{"compound": "Rb4Ni5B4Se2S15", "space_group": "#2", "system": "(-121) surface plane, from the bulk band edges", "method": "ML-r2SCAN+rVV10", "ionization potential [eV]": 4.69}
{"compound": "K2CsGaP2", "space_group": "#72", "system": "(010) surface plane, from the bulk band edges", "method": "ML-DFT-HSE06", "ionization potential [eV]": 1.93}
{"compound": "Ba3Pd2Au3O4F5", "space_group": "#67", "system": "(111) surface plane, from the bulk band edges", "method": "ML-DFT-HSE06", "ionization potential [eV]": 5.00}
{"compound": "TlPS", "space_group": "#14", "system": "(11-1) surface plane, from the bulk band edges", "method": "ML-DFT-r2SCAN", "ionization potential [eV]": 4.74}
{"compound": "CaCrO4", "space_group": "#63", "system": "(010) surface plane, from the bulk band edges", "method": "ML-DFT-HSE06", "ionization potential [eV]": 9.10}
{"compound": "FrK8Ge2AuSe10", "space_group": "#4", "system": "(100) surface plane, from the bulk band edges", "method": "ML-r2SCAN+rVV10", "ionization potential [eV]": 3.96}
{"compound": "Cs2(NO3)(N3)", "space_group": "#26", "system": "(011) surface plane, from the bulk band edges", "method": "ML-r2SCAN+U", "ionization potential [eV]": 4.77}
{"compound": "Ag2MgSnSe4", "space_group": "#121", "system": "(001) surface plane, from the bulk band edges", "method": "ML-DFT-HSE06", "ionization potential [eV]": 5.59}
{"compound": "SbOCl", "space_group": "#62", "system": "(201) surface plane, from the bulk band edges", "method": "ML-DFT-r2SCAN", "ionization potential [eV]": 6.47}
{"compound": "Cd2ZnO3", "space_group": "#44", "system": "(010) surface plane, from the bulk band edges", "method": "ML-DFT-HSE06", "ionization potential [eV]": 6.51}
{"compound": "AgIn5S8", "space_group": "#216", "system": "(110) surface plane, from the bulk band edges", "method": "ML-DFT-r2SCAN", "ionization potential [eV]": 6.03}
{"compound": "Sr3Fe2TiO8", "space_group": "#123", "system": "(101) surface plane, from the bulk band edges", "method": "ML-DFT-HSE06", "ionization potential [eV]": 5.09}
{"compound": "Fe2(OH)3Cl", "space_group": "#14", "system": "(10-2) surface plane, from the bulk band edges", "method": "ML-DFT-HSE06", "ionization potential [eV]": 5.02}
{"compound": "PtSb32O47", "space_group": "#1", "system": "(001) surface plane, from the bulk band edges", "method": "ML-DFT-HSE06", "ionization potential [eV]": 5.40}
{"compound": "ordered AlSb0.75As0.25", "space_group": "#121", "system": "(001) surface plane, from the bulk band edges", "method": "ML-DFT-HSE06", "ionization potential [eV]": 5.48}
{"compound": "Cs2PdBr4", "space_group": "#136", "system": "(101) surface plane, from the bulk band edges", "method": "ML-DFT-HSE06", "ionization potential [eV]": 6.56}
{"compound": "C3H10ClN3S", "space_group": "#2", "system": "(001) surface plane, from the bulk band edges", "method": "ML-r2SCAN+rVV10", "ionization potential [eV]": 5.73}
{"compound": "NaHgPO4", "space_group": "#63", "system": "(010) surface plane, from the bulk band edges", "method": "ML-DFT-HSE06", "ionization potential [eV]": 7.95}
{"compound": "Bi2ScGaO6", "space_group": "#14", "system": "(10-1) surface plane, from the bulk band edges", "method": "ML-DFT-HSE06", "ionization potential [eV]": 6.08}
{"compound": "CaMn2As4Se6S3", "space_group": "#14", "system": "(001) surface plane, from the bulk band edges", "method": "ML-DFT-HSE06", "ionization potential [eV]": 5.99}
{"compound": "K3NaRu2O8", "space_group": "#15", "system": "(001) surface plane, from the bulk band edges", "method": "ML-DFT-r2SCAN", "ionization potential [eV]": 4.04}
{"compound": "OsCrO3", "space_group": "#148", "system": "(10-11) surface plane, from the bulk band edges", "method": "ML-DFT-HSE06", "ionization potential [eV]": 5.26}
{"compound": "Ga2CdO4", "space_group": "C2/m", "system": "(311) surface, from the bulk band edges", "method": "ML-DFT-r2SCAN", "ionization potential [eV]": 6.94}
{"compound": "ordered Sn0.5Ge1.5O3", "space_group": "#8", "system": "(010) surface plane, from the bulk band edges", "method": "ML-DFT-r2SCAN", "ionization potential [eV]": 6.07}
{"compound": "CuNiHfO4", "space_group": "#13", "system": "(010) surface plane, from the bulk band edges", "method": "ML-DFT-HSE06", "ionization potential [eV]": 6.87}
{"compound": "ZnBr4", "space_group": "I41/amd", "system": "(100) surface, from the bulk band edges", "method": "ML-r2SCAN+rVV10", "ionization potential [eV]": 6.81}
{"compound": "PbC4N6", "space_group": "#62", "system": "(210) surface plane, from the bulk band edges", "method": "ML-DFT-HSE06", "ionization potential [eV]": 7.49}
{"compound": "InNdS3", "space_group": "#62", "system": "(102) surface plane, from the bulk band edges", "method": "ML-r2SCAN+rVV10", "remark": "4f levels left out", "ionization potential [eV]": 6.15}
{"compound": "Mg3InP3", "space_group": "#62", "system": "(100) surface plane, from the bulk band edges", "method": "ML-DFT-HSE06", "ionization potential [eV]": 4.63}
{"compound": "Cs3AsO4", "space_group": "#173", "system": "(11-20) surface plane, from the bulk band edges", "method": "ML-DFT-HSE06", "ionization potential [eV]": 4.84}
{"compound": "MgB2C2", "space_group": "#162", "system": "(0001) surface plane, from the bulk band edges", "method": "ML-DFT-HSE06", "ionization potential [eV]": 3.48}
{"compound": "ZrSb(PO4)3", "space_group": "#161", "system": "(01-12) surface plane, from the bulk band edges", "method": "ML-DFT-HSE06", "ionization potential [eV]": 10.70}